Machine-learning estimates, not calculations

Calculations on Na on Ga's site next to interstitial Cr in β-Ga2O3 (C2/m) with surrogate HSE06 hybrid DFT (remark: shallow levels aren't counted) yield a transition level above valence band (0/-1) of 3.77 eV. With ML-estimated HSE06 hybrid DFT, we obtain for the Co_i–Y_Al complex in theta-Al2O3 a binding energy (positive if they attract) (Y_Al(0) + Co_i(-1) → Y_Al–Co_i(-1)) of 0.66 eV.